All values below are estimates from a machine-learned model of what the named method would give, not calculations or measurements. Some random noise has been added.

According to surrogate r2SCAN, the relaxed adhesion energy (work per area to split the interface, minimized over which surface keeps the impurity) for an overlayer of Tl(0001) on Fe2P-type Pd2Si(0001) with C at a dose of 1.2e15 cm^-2 at the buried interface (remark: not checked against measurements) equals 0.7 J/m2.
The entry for Au(111) deposited over 3.9e14 B atoms per square centimetre on Re-ended rhenium diboride-type ReB2(0001) (remark: not checked against measurements) records the surrogate r2SCAN relaxed adhesion energy (work per area to split the interface, minimized over which surface keeps the impurity) as 2.78 J/m².
Result for the CuZn(110)/baddeleyite-type HfO2(111) interface with Cl impurities at 4.1e14 cm⁻² (remark: not checked against measurements), surrogate r2SCAN level, relaxed adhesion energy (work per area to split the interface, minimized over which surface keeps the impurity): 0.3 J/m².
Surrogate r2SCAN+rVV10 puts the interfacial work of separation (both surfaces relaxed, impurity retained by the one that binds it more strongly) for Cu(111) on NiGe(011) (MnP structure) with O at an areal density of 4.2 nm^-2 where the two meet (remark: this method has passed no lab check, and failed one on pairs that react) at 2.0 J/m2.
For CoSi2(111) (fluorite structure) coated with Bi(0001), with Zr at a coverage of 1.29 ML at the boundary (remark: this method has passed no lab check, and failed one on pairs that react), the surrogate r2SCAN+rVV10 relaxed work of separation (cost per unit area of detaching the film, with the impurity on the more favourable face) is about 2.8 J/m².
Note that the surrogate r2SCAN work of separation after relaxation for a film of Ag(001) on BeAl2O4(100) (olivine structure) with 2.1 Cl atoms per square nanometre at the interface (remark: not checked against measurements) is about 0.5 J/m².
Note on W(110) in contact with CrB-type NbB(010) across an interface containing 2.4 Si atoms per square nanometre (remark: this method has passed no lab check, and failed one on pairs that react): work of separation (relaxed, with the impurity staying on whichever surface gives the lower energy) with surrogate r2SCAN+rVV10 is 4.07 J/m².
For a layer of Ir(111) on a substrate of KCl(001) (rock salt structure) with 1.1e15 Cl atoms per square centimetre sandwiched between them (remark: not checked against measurements), the surrogate r2SCAN work of separation (relaxed, with the impurity staying on whichever surface gives the lower energy) is 0.02 J/m2.
If you need the relaxed separation energy per unit area for Sn(100) on Sc-ended aluminium diboride-type ScB2(0001) with N impurities at 1.2e15 cm⁻² between them (remark: this method has passed no lab check, and failed one on pairs that react), surrogate r2SCAN+rVV10 gives 1.77 J/m2.
If surrogate r2SCAN is used for an interface holding an amount of S equivalent to 0.83 ML between Cr(110) and bixbyite-type Y2O3(110) (remark: not checked against measurements), the resulting relaxed film-substrate work of separation is 0.1 J/m2.
Modelling the Ir(111)/baddeleyite-type HfO2(111) interface after the addition of Cl at 8.2 atoms per nm² (remark: this method failed a lab check: a work of adhesion's change between two substrates) with surrogate r2SCAN+rVV10, one finds that the film-substrate work of separation (including relaxation, with the impurity remaining on the surface where it is more stable) is about 0.58 J/m2.
The relaxed film-substrate work of separation obtained with surrogate r2SCAN for the interface between Bi(0001) and zircon-type ZrSiO4(101) containing Mg at a dose of 8.8e14 cm^-2 (remark: not checked against measurements) is 1.11 J/m2.
Checked the surrogate r2SCAN interfacial work of separation (both surfaces relaxed, impurity retained by the one that binds it more strongly) for Re(0001) deposited over N at a dose of 9.9e14 cm^-2 on tugarinovite-type MoO2(-101) (remark: not checked against measurements) and got 0.3 J/m2.
Note that the surrogate r2SCAN work of separation for Nb(110) on Ru-ended caesium chloride-type RuSi(111) with Zr at an areal density of 9.4 nm^-2 where the two meet (remark: not checked against measurements) is about 3.0 J/m².
The work of separation that surrogate r2SCAN+rVV10 assigns to the Rh(001)/O-ended delafossite-type PdCoO2(0001) interface with Zr at 4.9 atoms per nm² (remark: this method has passed no lab check, and failed one on pairs that react) is 4.85 J/m².
Estimated relaxed adhesion energy (work per area to split the interface, minimized over which surface keeps the impurity) for the TiN(001)/corundum-type Al2O3(0001) boundary decorated with O at a coverage of 0.38 ML (remark: not checked against measurements) (surrogate r2SCAN): about 1.2 J/m².
The short answer is that the surrogate r2SCAN+rVV10 work of separation (relaxed separated slabs minus the joined interface, per unit area, with the impurity on its preferred side) for a layer of Au(111) on a substrate of SrO-ended cubic perovskite-type SrTiO3(001) with Al impurities at 1.2e15 cm⁻² sandwiched between them (remark: this method failed a lab check: a work of adhesion's change between two substrates) is 1.4 J/m2.
